Estimates for ideal, clean interfaces

Fm-3m ZrO2(110) on Cmcm CaPtO3(110) by ML-r²SCAN+rVV10 → work of separation 2.65 J/m²
Ibam V6Si5(010) on Fm-3m ScS(100) by ML-r²SCAN+rVV10 → work of separation 2 J/m²
tetragonal Nb<sub>4</sub>O<sub>5</sub> (100)/monoclinic MoTe<sub>2</sub> (001) by ML-r²SCAN+rVV10 → work of separation 1.08 J/m²
Pm-3m SmRh(111) on P-1 Mg2V2O7(001) by ML-r²SCAN+rVV10 (remark: this method failed a lab check: work of separation) → work of separation 1.86 J/m²
P4/mmm TaRu(110) on Pmmn CuTe(001) by ML-r²SCAN+rVV10 → work of separation 2.01 J/m²
C2 Ni5Ge3(110) on Pnma Ca2SiO4(100) by ML-r²SCAN+rVV10 (remark: this method failed a lab check: work of separation) → work of separation 1.21 J/m²
Nb (110) in contact with MoN (10−11) by ML-r²SCAN+rVV10 (remark: this method has passed no lab check, and failed one on pairs that react) → work of separation 4.35 J/m²
tetragonal Ba<sub>2</sub>Nb<sub>5</sub>O<sub>9</sub> (001)/γ-Ni (111) by ML-r²SCAN+rVV10 → work of separation 1.98 J/m²
hexagonal BaAg<sub>5</sub> (10-10)/trigonal Ho<sub>2</sub>O<sub>2</sub>Se (01-11) by ML-r²SCAN+rVV10 (remark: this method failed a lab check: work of separation) → work of separation 1.15 J/m²
cubic HfC (100)/rhombohedral BaGeF<sub>6</sub> (10-10) by ML-r²SCAN+rVV10 (remark: this method failed a lab check: work of separation) → work of separation 0.87 J/m²
rhombohedral Ni<sub>3</sub>S<sub>2</sub> (10-11)/cubic BaMoO<sub>3</sub> (100) by ML-r²SCAN+rVV10 → work of separation 1.67 J/m²
antifluorite Ir<sub>2</sub>P (110)/orthorhombic CoGe<sub>2</sub> (111) by ML-r²SCAN+rVV10 → work of separation 2.85 J/m²
tetragonal Rb<sub>2</sub>HgO<sub>2</sub> (101)/cubic CsAu (110) by ML-r²SCAN+rVV10 → work of separation 0.41 J/m²
orthorhombic YSi (010)/face-centered cubic Al (111) by ML-r²SCAN+rVV10 → work of separation 1.84 J/m²
orthorhombic Y<sub>4</sub>C<sub>5</sub> (100)/tetragonal NbAs (001) by ML-r²SCAN+rVV10 → work of separation 2.47 J/m²
rhombohedral RbLuSe<sub>2</sub> (10-14)/orthorhombic BiNbO<sub>4</sub> (010) by ML-r²SCAN+rVV10 → work of separation 0.5 J/m²
cubic LaSn<sub>3</sub> (100)/trigonal SiO<sub>2</sub> (01-11) by ML-r²SCAN+rVV10 (remark: this method failed a lab check: work of separation) → work of separation 1.56 J/m²
cubic CoSi<sub>2</sub> (111)/NaCl-type InTe (111) by ML-r²SCAN+rVV10 → work of separation 1.35 J/m²
fcc Cu (100)/monoclinic TaSe<sub>3</sub> (10-1) by ML-r²SCAN+rVV10 → work of separation 0.9 J/m²
orthorhombic MoP<sub>2</sub> (010)/orthorhombic Ag<sub>3</sub>Sn (001) by ML-r²SCAN+rVV10 → work of separation 1.37 J/m²
hexagonal Tc (0001)/orthorhombic SrCaSi (001) by ML-r²SCAN+rVV10 (remark: this method failed a lab check: work of separation) → work of separation 2.32 J/m²
I4/mmm In(001) on P63/mmc Pt2Si3(10-10) by ML-r²SCAN+rVV10 → work of separation 1.41 J/m²
L12 ScRh<sub>3</sub> (100)/hexagonal Ru (10-11) by ML-r²SCAN+rVV10 → work of separation 5.21 J/m²
cubic Si (100)/orthorhombic perovskite NdRhO<sub>3</sub> (100) by ML-r²SCAN+rVV10 → work of separation 3.05 J/m²
Pm-3m LaCd(111) on Pnma SrIn2O4(100) by ML-r²SCAN+rVV10 (remark: this method failed a lab check: work of separation) → work of separation 3.14 J/m²
cubic CdS (110)/orthorhombic BaPdS<sub>2</sub> (110) by ML-r²SCAN+rVV10 → work of separation 0.59 J/m²
rock-salt ThGe (100)/CsCl-type HoMg (100) by ML-r²SCAN+rVV10 → work of separation 2.07 J/m²
rhombohedral Bi<sub>3</sub>Se<sub>4</sub> (0001)/vacancy-ordered double perovskite Cs<sub>2</sub>ZrCl<sub>6</sub> (111) by ML-r²SCAN+rVV10 (remark: this method failed a lab check: work of separation) → work of separation 0.22 J/m²
tetragonal Mo<sub>2</sub>N (100)/face-centered cubic Au (100) by ML-r²SCAN+rVV10 → work of separation 3.09 J/m²
orthorhombic Pd<sub>3</sub>S (111)/rutile-type RuO<sub>2</sub> (100) by ML-r²SCAN+rVV10 → work of separation 1.8 J/m²
TiN(001) on Sr-ended SrHfO3(010) (orthorhombic perovskite structure) by ML-r²SCAN+rVV10 (remark: this method failed a lab check: a work of adhesion's change between two substrates) → work of separation 1.05 J/m²
orthorhombic TlAgTe (100)/orthorhombic GeAsSe (001) by ML-r²SCAN+rVV10 → work of separation 0.28 J/m²